Calculated results with some random noise added

When Al-site In with an adjacent Al vacancy in charge state -3 in θ-Al2O3 is calculated with approximate r2SCAN, the rate-limiting migration barrier (along [0 1 0]) is 1.9 eV.